| formula | space group | method | result |
|---|---|---|---|
| V2ZnSnO4 | No. 2 | ML-r2SCAN+rVV10 | shear elastic modulus 51 GPa |
| SrNiGa2 | No. 63 | ML-DFT-r2SCAN | predicted electronic band gap 0.0 eV |
| La2YS3 | No. 139 | ML-DFT-HSE06 | predicted electronic band gap 0.0 eV |
| SrLi3Ta2BO9 | Cm | ML-DFT-r2SCAN | effective mass of a hole (m*h) 2.8 m_0 |